{"formula": "GaN with an amorphous Si₀.₉Er₀.₁O₁.₉₅ overlayer", "xc": "ML-r²SCAN with hybrid band edges", "remark": "a learned potential made the glass; this method failed a lab check; 4f levels left out", "electron barrier [eV]": 3.79}
{"formula": "Sn(100) on LaScO3(001) (orthorhombic perovskite structure)", "xc": "ML-r²SCAN+rVV10 with HSE06 band edges", "electron barrier [eV]": 2.28}
{"formula": "C₂₄H₂₇N₃O₈SZn", "sg": "P1", "xc": "ML-r²SCAN+rVV10", "estimated band gap [eV]": 2.87}
{"formula": "CaTiO3/LaScO3 on Sr0.5Pb0.5TiO3(001)", "xc": "an ML model of a dielectric-dependent hybrid + spin-orbit coupling", "remark": "this method failed a lab check", "hole barrier from the first layer into the second [eV]": 0.03}
{"formula": "PdZn on top of AlGaN₂(101̄0)", "xc": "ML-r²SCAN with HSE06 band edges", "remark": "this method failed a lab check", "electron barrier [eV]": 2.21}
{"formula": "Fm-3m ThSe(100) on Fm-3m CsH(100)", "xc": "ML-r²SCAN+rVV10 with HSE06 band edges", "remark": "this method failed a lab check", "electron barrier [eV]": 0.01}
{"formula": "Pb(111) on TiO2(101) (anatase structure)", "xc": "ML-r²SCAN+rVV10", "remark": "this method failed a lab check", "work of separation [J/m²]": 0.44}
{"formula": "CuAl₃ in contact with amorphous HfO₂", "xc": "ML-r2SCAN meta-GGA", "remark": "a learned potential made the glass", "unrelaxed work of separation [J/m²]": 2.02}